Surrogate-model predictions for possibly hypothetical materials (not calculations).

[ML-HSE06] TeO2 (tellurium dioxide) in #122, Cl dopant on an O site (Cl_O) (remark: further charges may be stable): (0/+) CTL above the VBM = 2.79 eV
[ML-HSE06] Sr2Ge (distrontium germanide) in #156, Pd dopant on a Sr site (Pd_Sr) (remark: further charges may be stable): (0/+) CTL above the VBM = 0.13 eV
[ML-r2SCAN with HSE06 band edges] YRhO3 in #11, vacancy on the Y sublattice (V_Y) (remark: further charges may be stable): (0/+) CTL above the VBM = 0.38 eV
[ML-r2SCAN with HSE06 band edges] MgHgSe4 in #15, P dopant on a Se site (P_Se) (remark: further charges may be stable): (0/+) CTL above the VBM = 0.30 eV
[ML-r2SCAN with HSE06 band edges] Ba3Tm4O9 in R32, O on Tm's site (remark: further charges may be stable; 4f levels left out): (0/+) CTL above the VBM = 1.03 eV
[ML-HSE06] Ac4V2O11 in #2, vacancy on the vanadium sublattice (v_V) (remark: further charges may be stable): (0/+) CTL above the VBM = 1.65 eV
[ML-r2SCAN with HSE06 band edges] BiMgSiS4 in P4/nnc, F on S's site (remark: further charges may be stable): (0/+) CTL above the VBM = 2.18 eV
[ML-HSE06] Ag2SnSe2Te in Cmc21, Sn on Ag's site (remark: further charges may be stable): (0/+) CTL above the VBM = 0.63 eV
[ML-HSE06] ScTaO4 (scandium tantalate) in #13, Zr dopant on a Sc site (Zr_Sc) (remark: further charges may be stable): (0/+) CTL above the VBM = 5.22 eV
[ML-HSE06] Sr2BiN2F in #62, vacancy on the F sublattice (V_F) (remark: further charges may be stable): (0/+) CTL above the VBM = 1.58 eV
[ML-r2SCAN with HSE06 band edges] Ca2TiO4 in Pnma, Ta on Ti's site (remark: further charges may be stable): (0/+) CTL above the VBM = 4.86 eV
[ML-r2SCAN with HSE06 band edges] perovskite yttrium scandate, vanadium dopant on an Y site (remark: further charges may be stable): (0/+) CTL above the VBM = 2.57 eV
[ML-r2SCAN with HSE06 band edges] GaAl2As3 in #9, antisite As on the Ga sublattice (As_Ga) (remark: further charges may be stable): (0/+) CTL above the VBM = 0.99 eV
[ML-DD-RSH-CAM] In2NP in P-4m2, O on P's site (remark: further charges may be stable): (0/+) CTL above the VBM = 0.68 eV
[ML-HSE06] CuZn(SO4)2 in P21/c, Cl on O's site (remark: further charges may be stable): (0/+) CTL above the VBM = 2.58 eV
[ML-DD-RSH-CAM] HgCd3S4 in #215, H interstitial defect (H_i) (remark: further charges may be stable): (0/+) CTL above the VBM = 2.10 eV
[ML-HSE06] cadmium silicon phosphide chalcopyrite, Si self-interstitial (Si_i) (remark: further charges may be stable): (0/+) CTL above the VBM = 1.28 eV
[ML-HSE06] HgAs4 in #19, vacancy on the As sublattice (V_As) (remark: further charges may be stable): (0/+) CTL above the VBM = 0.26 eV
[ML-HSE06] Ca2MgO3 in Cmc21, interstitial Mg (remark: further charges may be stable): (0/+) CTL above the VBM = 4.91 eV
[ML-HSE06] BiCuPtSe3 in P212121, Si on Pt's site (remark: further charges may be stable): (0/+) CTL above the VBM = 0.41 eV
[ML-r2SCAN+rVV10 with HSE06 band edges] MgCdSn2Sb4 in I-4, In on Cd's site (remark: further charges may be stable): (0/+) CTL above the VBM = 0.64 eV
[ML-HSE06] ReSi3P3 in #160, vacancy on the P sublattice (V_P) (remark: further charges may be stable): (0/+) CTL above the VBM = 0.44 eV
[ML-HSE06] GaAsO4 (gallium arsenate) in #152, Tc dopant on an As site (Tc_As) (remark: further charges may be stable): (0/+) CTL above the VBM = 3.68 eV
[ML-r2SCAN with HSE06 band edges] RaMg3(CO3)4 in #155, Mg self-interstitial (Mg_i) (remark: further charges may be stable): (0/+) CTL above the VBM = 4.55 eV
[ML-DD-RSH-CAM] RhGeTe in #61, Mo dopant on a Te site (Mo_Te) (remark: further charges may be stable): (0/+) CTL above the VBM = 0.14 eV
[ML-r2SCAN with HSE06 band edges] Ag2Hf4O9 in #12, O self-interstitial (O_i) (remark: further charges may be stable): (0/+) CTL above the VBM = 0.66 eV
[ML-DD-RSH-CAM] Ca21Sc4Ga7BN26 in C2, N vacancy (remark: further charges may be stable): (0/+) CTL above the VBM = 2.78 eV
[ML-r2SCAN with HSE06 band edges] Mg4P6N12S in I-43m, Cl on S's site (remark: further charges may be stable): (0/+) CTL above the VBM = 4.32 eV
[ML-HSE06] Ag2HgSnTe3S in #8, N dopant on a Sn site (N_Sn) (remark: further charges may be stable): (0/+) CTL above the VBM = 0.28 eV
[ML-HSE06] UB6O12 in R-3, Nb on U's site (remark: further charges may be stable): (0/+) CTL above the VBM = 1.02 eV
[ML-HSE06] Na3BP2 in #14, P self-interstitial (P_i) (remark: further charges may be stable): (0/+) CTL above the VBM = 0.42 eV
[ML-r2SCAN with HSE06 band edges] Gd2Mo4AsRuSe9O9 in #2, vacancy on the O sublattice (V_O) (remark: further charges may be stable): (0/+) CTL above the VBM = 0.65 eV